Values estimated by a neural network for possibly hypothetical materials (not simulated directly).

According to ML-r2SCAN+rVV10, amorphous Al37Si26La19Ba18 oxynitride with 38% N (remark: a learned potential made the glass) has a Young's modulus E of 94 GPa.
At the ML-r2SCAN+rVV10 level, amorphous Ta53Al29Ti18 oxide (remark: a learned potential made the glass) shows a Young's modulus E of 105 GPa.
According to ML-r2SCAN+rVV10, amorphous germanium-phosphorus-tellurium (17 at.% Ge, 45 at.% P and 38 at.% Te) (remark: a learned potential made the glass) has a Young's modulus E of 27 GPa.
According to ML-DFT (r2SCAN), amorphous iron-tantalum-boron (58 at.% Fe, 27 at.% Ta and 15 at.% B) (remark: a learned potential made the glass; the modulus is about 15% above a fully relaxed glass's) has a Young's modulus E of 168 GPa.
At the ML-r2SCAN+rVV10 level, amorphous Si₃₅.₅B₂.₈Sr₂O₂₄.₅N₃₅.₂ (remark: a learned potential made the glass) shows a Young's modulus E of 158 GPa.
At the ML-r2SCAN+rVV10 level, amorphous (Ti₀.₈₆Zr₀.₁₄)O₂ (remark: a learned potential made the glass) shows a Young's modulus E of 127 GPa.
According to ML-DFT (r2SCAN), amorphous cobalt-zirconium-phosphorus (72 at.% Co, 20 at.% Zr and 8 at.% P) (remark: a learned potential made the glass; the modulus is about 15% above a fully relaxed glass's) has a Young's modulus E of 140 GPa.
At the ML-r2SCAN+rVV10 level, amorphous aluminum-gold-carbon (78 at.% Al, 11 at.% Au and 11 at.% C, ρ = 1.928 g/cm³) (remark: a learned potential made the glass) shows a Young's modulus E of 95 GPa.
At the ML-r2SCAN+rVV10 level, amorphous Si67Zr24Ca9 oxynitride with 47% N (remark: a learned potential made the glass) shows a Young's modulus E of 133 GPa.
According to ML-r2SCAN+rVV10, amorphous Zr81H15O4 at 2.380 g/cm³ (remark: a learned potential made the glass) has a Young's modulus E of 86 GPa.
According to ML-DFT (r2SCAN), amorphous iron-tantalum-tungsten-phosphorus (62 at.% Fe, 15 at.% Ta, 5 at.% W and 18 at.% P) (remark: a learned potential made the glass; the modulus is about 15% above a fully relaxed glass's) has a Young's modulus E of 158 GPa.
According to ML-r2SCAN+rVV10, amorphous Ti42Hf24Al19Si15 oxide (remark: a learned potential made the glass) has a Young's modulus E of 122 GPa.
At the ML-DFT (r2SCAN) level, amorphous Fe64W16Zr20 (remark: a learned potential made the glass; the modulus is about 15% above a fully relaxed glass's) shows a Young's modulus E of 126 GPa.
According to ML-r2SCAN+rVV10, amorphous (Zr₀.₆₄Te₀.₃₆)O₂ (remark: a learned potential made the glass) has a Young's modulus E of 84 GPa.
At the ML-r2SCAN+rVV10 level, amorphous Na79Hf21 oxynitride with 16% N (remark: a learned potential made the glass) shows a Young's modulus E of 48 GPa.
At the ML-r2SCAN+rVV10 level, amorphous SiC₀.₃₅₄N₀.₇₂₉ (ρ = 2.818 g/cm³) (remark: a learned potential made the glass) shows a Young's modulus E of 254 GPa.
At the ML-r2SCAN+rVV10 level, amorphous Zr-W-In-O (cation ratio Zr:W:In = 59:30:11) (remark: a learned potential made the glass) shows a Young's modulus E of 90 GPa.
According to ML-r2SCAN+rVV10, amorphous germanium-arsenic-phosphorus (61 at.% Ge, 25 at.% As and 14 at.% P) (remark: a learned potential made the glass) has a Young's modulus E of 64 GPa.
At the ML-DFT (r2SCAN) level, amorphous molybdenum-gallium-boron (56 at.% Mo, 12 at.% Ga and 32 at.% B) (remark: a learned potential made the glass; the modulus is about 15% above a fully relaxed glass's) shows a Young's modulus E of 226 GPa.
According to ML-r2SCAN+rVV10, amorphous IGZO (Zn:Ga:In = 70:15:15) (remark: a learned potential made the glass) has a Young's modulus E of 95 GPa.
At the ML-r2SCAN+rVV10 level, amorphous In68Te32 oxide (remark: a learned potential made the glass) shows a Young's modulus E of 79 GPa.
At the ML-r2SCAN+rVV10 level, amorphous Al45Ca44Si11 oxynitride with 17% N (remark: a learned potential made the glass) shows a Young's modulus E of 103 GPa.
According to ML-r2SCAN+rVV10, amorphous Ge37Sn6Se57 (remark: a learned potential made the glass) has a Young's modulus E of 24 GPa.
According to ML-r2SCAN+rVV10, amorphous arsenic-antimony-selenium (36 at.% As, 25 at.% Sb and 39 at.% Se) (remark: a learned potential made the glass) has a Young's modulus E of 21 GPa.